{"formula": "SrTeSe2", "sg": "P1", "xc": "ML-r2SCAN+rVV10", "me* [m₀]": 0.33}
{"formula": "LaTeF", "sg": "P4/nmm", "xc": "ML-DFT-r2SCAN", "me* [m₀]": 0.40}
{"formula": "Cs2NaB4C2N5", "sg": "P21/c, monoclinic", "xc": "ML-DFT-r2SCAN", "me* [m₀]": 1.06}
{"formula": "PbTi2O5", "sg": "C2, monoclinic", "xc": "ML-DFT-r2SCAN", "me* [m₀]": 1.71}
{"formula": "LiIn2V3F12", "sg": "R-3m", "xc": "ML-r2SCAN+U", "me* [m₀]": 8.8}
{"formula": "ScGa3O6", "sg": "R-3m, rhombohedral", "xc": "ML-DFT-r2SCAN", "me* [m₀]": 0.34}
{"formula": "AlVCd3InBr12", "sg": "P2/m", "xc": "ML-r2SCAN+rVV10", "me* [m₀]": 0.92}
{"formula": "YbBeF4", "sg": "P21/c", "xc": "ML-DFT-r2SCAN", "me* [m₀]": 0.53}
{"formula": "NaTl2IrCl3F2", "sg": "Immm", "xc": "ML-r2SCAN+U+rVV10", "me* [m₀]": 3.5}
{"formula": "SrCeAs2", "sg": "R-3m, rhombohedral", "xc": "ML-r2SCAN+rVV10", "me* [m₀]": 30}
{"formula": "Mg2(BO3)F", "sg": "Pnma, orthorhombic", "xc": "ML-DFT-r2SCAN", "me* [m₀]": 0.50}
{"formula": "Ba2Al2Zn3P2N6", "sg": "P21/m", "xc": "ML-r2SCAN+rVV10", "me* [m₀]": 0.68}
{"formula": "Mg8Zn2RuO11", "sg": "P212121, orthorhombic", "xc": "ML-DFT-r2SCAN", "me* [m₀]": 0.43}
{"formula": "Zn20Se9S6O20", "sg": "Amm2", "xc": "ML-DFT-r2SCAN", "me* [m₀]": 0.71}
{"formula": "BaSr2SnO4", "sg": "Imma, orthorhombic", "xc": "ML-r2SCAN+rVV10", "me* [m₀]": 0.57}
{"formula": "MgV2TeO7", "sg": "P21/m, monoclinic", "xc": "ML-DFT-r2SCAN", "me* [m₀]": 6.1}
{"formula": "NH4CdBr3", "sg": "Pnma, orthorhombic", "xc": "ML-r2SCAN+rVV10", "me* [m₀]": 0.35}
{"formula": "Cs4NaCuO2Te", "sg": "P4/mmm", "xc": "ML-r2SCAN+rVV10", "me* [m₀]": 0.63}
{"formula": "Hg2Cu2OF6", "sg": "Fd-3m, cubic", "xc": "ML-r2SCAN+U", "me* [m₀]": 0.45}
{"formula": "MgLa2GeN4", "sg": "Cmcm", "xc": "ML-DFT-r2SCAN", "me* [m₀]": 0.47}
{"formula": "Ba6ZnRu2O12", "sg": "P3, trigonal", "xc": "ML-DFT-r2SCAN", "me* [m₀]": 13.7}
{"formula": "Sr3Ga3SbSi2O14", "sg": "P321, trigonal", "xc": "ML-DFT-r2SCAN", "me* [m₀]": 0.45}
{"formula": "CsK2YMn2Br10", "sg": "Pcca, orthorhombic", "xc": "ML-r2SCAN+U+rVV10", "me* [m₀]": 5.0}
{"formula": "BeIn2SiO6", "sg": "C2, monoclinic", "xc": "ML-DFT-r2SCAN", "me* [m₀]": 0.37}